- UO2Cl2·H2O in P21/m: ML-r2SCAN+rVV10 hole effective mass 4 m₀
- Sr3Sc4Ta6Fe2O27 in P-1: ML-r2SCAN+rVV10, without spin-orbit coupling, averaged at 300 K, over all directions mean hole effective mass mh* 11 m₀
- Mg3BeON2 in P4/mmm: ML-DFT-r2SCAN hole effective mass 0.9 m₀
- C4H12Cl4S2Sn in P21/c: ML-r2SCAN+rVV10 hole effective mass 4 m₀
- Ba2ScO3Cl in P21: ML-DFT-r2SCAN hole effective mass 4 m₀
- CsInCdCl6 in P312: ML-r2SCAN+rVV10 hole effective mass 11 m₀
- C18H13N5 in P-1: ML-r2SCAN+rVV10 hole effective mass 7 m₀
- Ag2Te3O8 in P4332: ML-DFT-r2SCAN hole effective mass 10 m₀
- RbBa4Sb3O in I4/mcm: ML-r2SCAN+rVV10 hole effective mass 1.1 m₀
- Cu2InBSe4 in I-42m: ML-DFT-r2SCAN hole effective mass 0.7 m₀
- Zr7WMo8O32 in I-42m: ML-r2SCAN+U hole effective mass 4 m₀
- PbMg39O40 in Fmmm: ML-DFT-r2SCAN hole effective mass 2.3 m₀
- In8Te3O9 in I4/mmm: ML-DFT-r2SCAN hole effective mass 1.0 m₀
- Cs2KSmCl6 in Fm-3m: ML-r2SCAN+rVV10 hole effective mass 3.0 m₀
- C8H8AgS3O3 in P-421m: ML-r2SCAN+rVV10 hole effective mass 7 m₀
- SnB2S4 in Cccm: ML-DFT-r2SCAN hole effective mass 0.6 m₀
- Cs2HfMo3O12 in C2/c: ML-DFT-r2SCAN hole effective mass 11 m₀
- Fr2LiIr(GeN)6 in Fm-3m: ML-DFT-r2SCAN hole effective mass 1.2 m₀
- TlBiTeSe in R-3m: ML-r2SCAN+rVV10 hole effective mass 0.25 m₀
- BaNiSe2 in Amm2: ML-DFT-r2SCAN hole effective mass 1.2 m₀
- PSe2F in Pnna: ML-r2SCAN+rVV10 hole effective mass 1.1 m₀
- Gd2W3O12 in Pba2: ML-DFT-r2SCAN hole effective mass 19 m₀
- Gd11O16(PO4) in P1: ML-DFT-r2SCAN hole effective mass 8 m₀
- KCdFe2Cl8 in P-1: ML-r2SCAN+U+rVV10 hole effective mass 22 m₀